| compound | symmetry | case | functional | remark | result |
|---|---|---|---|---|---|
| V3Mn on amorphous Al2O3 | - | - | ML-DFT (r2SCAN) | a learned potential made the glass | unrelaxed work of separation 2.9 J/m² |
| Y2Pd2As15 | R-3m, #166 | V_Pd^0 center, Pd-rich | ML-DFT (r2SCAN) | - | defect formation energy 1.6 eV |
| amorphous Si0.76W0.24O2.24 | - | - | ML-r2SCAN+rVV10 | a learned potential made the glass | formation energy -2.7 eV/atom |
| amorphous Al0.84Y0.16Ox | - | - | ML-r2SCAN+rVV10 | a learned potential made the glass | Young's modulus 143 GPa |